Estimates, from a fitted model

Near room temperature, the ML-estimated thermal conductivity of GeO<sub>1.98</sub>Se<sub>0.02</sub> is 27.2 W/(m K).
Pr<sub>2</sub>Ge<sub>2</sub>O<sub>7</sub> datasheet
ML-estimated thermal conductivity (typ.): 0.0077 W/(cm K)
The reference value for the ML-estimated thermal conductivity κ of Fm-3m Ca0.67Sr0.33F2 is 5.2 W/(m K).
Property summary for Na<sub>0.4</sub>Rb<sub>0.6</sub>AgSe: ML-estimated thermal conductivity k, 0.64 W m⁻¹ K⁻¹.
entry: Sn<sub>4</sub>NdCa<sub>10</sub>As<sub>12</sub>P | ML-estimated room-temperature thermal conductivity | 1.2 W/(m K)
Parameter used for La<sub>0.01</sub>Y<sub>0.99</sub>VO<sub>4</sub> — ML-estimated total thermal conductivity: 11.4 W/(m K)
Short answer: ML-estimated total thermal conductivity of Ta0.08Nb0.92C0.93 is 66 W m⁻¹ K⁻¹.
The ML-estimated thermal conductivity of CeOSbS<sub>2</sub> is close to 1.3 W/mK.